Estimates for ideal, clean interfaces

crystal; theory; remark; work of separation [J/m2]
interface between In (101) and ZrSi (210); estimated r2SCAN+rVV10; this method has passed no lab check, and failed one on pairs that react; 1.67
orthorhombic Ti3B4 (001)/orthorhombic PtO2 (100); estimated r2SCAN+rVV10; this method failed a lab check: work of separation; 5.66
rutile RuO2 (101)/hexagonal SrAg5 (10-10); estimated r2SCAN+rVV10; -; 2.32
Y(0001) on Ga-ended Ti2GaC(0001) (211 MAX structure); estimated r2SCAN+rVV10; this method has passed no lab check, and failed one on pairs that react; 3.2
P6222 NbSi2(10-10) on P4/nmm BiOBr(001); estimated r2SCAN+rVV10; this method failed a lab check: work of separation; 0.75
orthorhombic Y3Ge5 (010)/orthorhombic GeS (100); estimated r2SCAN+rVV10; this method failed a lab check: work of separation; 0.68
interface between Sc (0001) and Ni2B (101); estimated r2SCAN+rVV10; this method has passed no lab check, and failed one on pairs that react; 4.5
cubic ScAl3 (110)/hexagonal Nb2GaC (0001); estimated r2SCAN+rVV10; -; 3.62
monoclinic BiVO4 (010)/tetragonal AgYTe2 (001); estimated r2SCAN+rVV10; -; 0.93
orthorhombic La2TiO5 (100)/tetragonal CsAgO (110); estimated r2SCAN+rVV10; -; 0.87
MAX-phase Ti2AlN (0001)/hexagonal MoSe2 (0001); estimated r2SCAN+rVV10; this method failed a lab check: work of separation; 2.05
cubic BaF2 (110)/rhombohedral CsICl2 (01-12); estimated r2SCAN+rVV10; -; 0.18
P4mm PbTiO3(210) on F-43m ZnTe(100); estimated r2SCAN+rVV10; -; 0.88
rock-salt HoAs (100)/orthorhombic Ba3P4 (110); estimated r2SCAN+rVV10; this method failed a lab check: work of separation; 0.64
fcc Al (110)/rhombohedral Bi2Se3 (0001); estimated r2SCAN+rVV10; this method failed a lab check: work of separation; 0.5
cubic Mo3Ge (100)/ε-ZnO2H2 (001); estimated r2SCAN+rVV10; this method failed a lab check: work of separation; 1.82
Pnma TiSi(110) on Fddd TiGe2(111); estimated r2SCAN+rVV10; -; 2.6
cubic YPd3 (100)/cubic MgAg (100); estimated r2SCAN+rVV10; -; 3.14
hexagonal Zr5Al3C (10-10)/orthorhombic YGe3 (010); estimated r2SCAN+rVV10; -; 3.43
monoclinic HfTe3 (001)/hexagonal AuSn (0001); estimated r2SCAN+rVV10; -; 0.81
hexagonal Tc (10-11)/fcc Ag (111); estimated r2SCAN+rVV10; -; 3.13
cubic ScPt3 (100)/cubic Cu3VS4 (110); estimated r2SCAN+rVV10; this method failed a lab check: work of separation; 1.75
cubic CoSi (110)/B2 YAg (110); estimated r2SCAN+rVV10; -; 2.96
Im-3m Cr(110) on P42/mnm Ti2N(210); estimated r2SCAN+rVV10; -; 3.62
hexagonal Nb2GaC (10-10)/half-Heusler TmNiSb (110); estimated r2SCAN+rVV10; this method failed a lab check: work of separation; 1.92
P4/mbm Nb3Si2(100) on P63/mmc Os(0001); estimated r2SCAN+rVV10; -; 4.55
Fm-3m Ag(110) on I4/m Ta4N5(100); estimated r2SCAN+rVV10; -; 1.65
interface between Co (0001) and OsB2 (110); estimated r2SCAN+rVV10; this method has passed no lab check, and failed one on pairs that react; 3.93
TiSi2 (001) (Fddd)/L12 Ni3Si (111); estimated r2SCAN+rVV10; -; 4.66
Fm-3m Pt(110) on Pmc21 AlInN2(100) [wurtzite (11-20)]; estimated r2SCAN+rVV10; this method failed a lab check: work of separation; 2.8
monoclinic InTaO4 (010)/α-CdP2 (010); estimated r2SCAN+rVV10; -; 0.72
interface between La (001) and LaPO4 (001); estimated r2SCAN+rVV10; this method failed a lab check: a work of adhesion's change between two substrates; 1.05